Rough figures, taken from calculations and perturbed at random.

For the vacancy–vacancy complex (Va(O)–Va(O)) in cubic Y2O3, we find the approximate DFT (r2SCAN) minimum computed energy of the pair at 3.93 Å relative to the pair at its shortest separation (total charge +4) to be 0.12 eV.
We report the approximate DFT (r2SCAN) minimum computed energy of the pair at 4.01 Å relative to the pair at its shortest separation (total charge +1) for As on Ge's site next to Si on Ge's site in diamond-cubic Ge (Fd-3m) as -0.13 eV.
For the minimum computed energy of the pair at 3.61 Å relative to the pair at its shortest separation (total charge +2) of the Sb–F complex (Sb(Sn)–F(O)) in tetragonal rutile SnO2, approximate DFT (r2SCAN) yields about -0.16 eV.
In this work, the minimum computed energy of the pair at 4.0 Å relative to the pair at its shortest separation (total charge +1) for the vacancy–Al complex (Va(O)–Al(Si)) in sinoite (Si2N2O) at the approximate DFT (r2SCAN) level is about 0.72 eV.
The approximate DFT (r2SCAN) functional places the minimum computed energy of the pair at 4.63 Å relative to the pair at its shortest separation (total charge 0) for the Nb–N complex (Nb(Zr)–N(O)) in monoclinic ZrO2 at 0.28 eV.
When the La–C complex (La(Zr)–C(O)) in monoclinic ZrO2 (#14) is treated with approximate DFT (r2SCAN), the minimum computed energy of the pair at 4.27 Å relative to the pair at its shortest separation (total charge -3) is -0.52 eV.
The short answer is that the approximate DFT (r2SCAN) minimum computed energy of the pair at 4.18 Å relative to the pair at its shortest separation (total charge -2) for Al on Hf's site next to N on O's site in HfO2 (Pca21) is 0.05 eV.
As for the vacancy–vacancy complex (Va(F)–Va(Ca)) in alpha-CaF2, the minimum computed energy of the pair at 4.51 Å relative to the pair at its shortest separation (total charge -1) with approximate DFT (r2SCAN) comes out at about 0.31 eV.
If approximate DFT (r2SCAN) is used for the Si–N complex (Si(Al)–N(O)) in sapphire (Al2O3), the resulting minimum computed energy of the pair at 3.86 Å relative to the pair at its shortest separation (total charge 0) is about 0.84 eV.
The approximate DFT (r2SCAN) number for the minimum computed energy of the pair at 3.64 Å relative to the pair at its shortest separation (total charge +4) of Ti on Mg's site next to a vacancy of O in MgO (Fm-3m) (remark: Ti_Mg–v_O(+4) may not be converged) is -0.61 eV.
Density functional theory with approximate DFT (r2SCAN) puts the minimum computed energy of the pair at 5.55 Å relative to the pair at its shortest separation (total charge 0) for As on Si's site next to B on Si's site in zinc-blende SiGe (F-43m, an ordered alloy) (remark: As_Si–B_Si(0) can rearrange into a lower defect) at 0.18 eV.
The minimum computed energy of the pair at 5.67 Å relative to the pair at its shortest separation (total charge -1) obtained with approximate DFT (r2SCAN) for the Mg–In complex (Mg(Ga)–In(Ga)) in zincblende GaAs is 0.08 eV.
